Cd0.92Be0.08Te (No. 216) has an ML-estimated heat conductivity of approximately 2.53 W/(m K).
The ML-estimated thermal conductivity of Fe0.23Co0.69O (No. 225) lies near 8.0 W/(m K).
The ML-estimated room-temperature thermal conductivity of Cc InNi2Te4 is generally given as 4.79 W/(m K).
Quick answer: Au0.06Cu0.94In3Te5 has a room-temperature ML-estimated thermal conductivity of 1.61 W/(m K).
One useful number: MgH4S2I2 has an ML-estimated total thermal conductivity of 2.59 W/(m K).
Panel (b): Cs2KGaAg10Te8, room-temperature ML-estimated thermal conductivity 0.155 W/(m K).
Moreover, Cd0.06Zn0.94Te has an ML-estimated coefficient of thermal conductivity of 7.0 W m⁻¹ K⁻¹.
Nb5GaAs1.4Sb0.6 has an ML-estimated room-temperature thermal conductivity of approximately 0.317 W/(cm K).